Approximate values from a learned model for known or invented materials (not calculations).

ML-DFT (r2SCAN) run on Cu5Ge2 (R3m, no. 160), neutral germanium vacancy, in the germanium-rich limit finished: formation energy = 0.60 eV
ML-r2SCAN+rVV10 with HSE06 band edges run on Sc(0001)/wurtzite-type ZnO(10−10) stack finished: Ec − EF at the interface = -0.31 eV
ML-hybrid DFT (HSE06) run on Mg4PoPb3F24 (Fmmm, no. 69) finished: predicted Eg = 3.90 eV
ML-hybrid DFT (HSE06) run on ScO(OH) (P21/m, no. 11) finished: total (electronic + ionic) dielectric constant = 13.6
ML-DFT (r2SCAN) run on MgHf15O31 (P1, no. 1) finished: me* = 4.1 m₀
ML-DFT (r2SCAN) run on (110)-oriented La12SiSn4 surface (Im-3m, no. 229) finished: surface energy = 0.84 J m-2
ML-r2SCAN+rVV10 run on AgGaSiSe4 (I-4, no. 82) finished: Tr(κL)/3 of the isotopically pure material at 300 K (BTE, r2SCAN functional) = 2.24 W m-1 K-1
ML-r2SCAN+rVV10 with HSE06 band edges run on film of tetragonal InGaAs2(100) [zincblende (110)] on cubic Si(111), lattice match 4 finished: valence band offset ΔEv (positive if lower in Si) = -0.04 eV
ML-hybrid DFT (HSE06) run on CaBi2O4 (C2/c, no. 15), chlorine-on-oxygen substitution (remark: further charges may be stable) finished: trap level Et − Ev (+/0) = 3.17 eV
ML-DFT (r2SCAN) run on (001)-oriented Sc2CdS4 surface (I-4m2, no. 119) finished: valence band maximum below the vacuum level = 6.13 eV
ML-r2SCAN+rVV10 run on zinc-blende ZnTe(110) on a tetragonal WO3(001) substrate (remark: this method failed a lab check) finished: work of separation (WoS) = 0.32 J m-2
ML-hybrid DFT (HSE06) run on B2TiO5 (P21/c, no. 14) finished: high-frequency relative permittivity = 4.16